Estimates, from a fitted model

# ML-estimated lattice thermal conductivity [W/(m K)]; ML-estimated highest zone-centre phonon frequency [wavenumbers]; ML-estimated incompressibility [GPa]; ML-estimated formation enthalpy [eV/atom]
GdFe4As12 3.49, 327, 123, -0.38
Cr0.8832V0.0368Ru4Sb12.04 1.67, 260, 100, -0.19
Ag2SnHgTe4 0.51, 183, 39.8, -0.15
Sr9Ga5Sb3P8 1.44, 328, 49.4, -0.97
NaCoSe2 4.16, 256, 53, -0.71
ZnGeSb2 7.3, 237, 57, -0.08
Sr5Ga2Sb6 0.96, 199, 40.0, -0.90
V0.87Ir0.75Ni0.25Sb 3.99, 273, 144, -0.37